Learned estimates of DFT results for known or invented materials (not calculations)

| Compound | Space group | Functional | E<sub>f</sub> [eV atom⁻¹] |
|---|---|---|---|
| rhombohedral Sc<sub>4</sub>AgC<sub>2</sub>Ga | R-3m, No. 166 | ML-r2SCAN | -0.58 |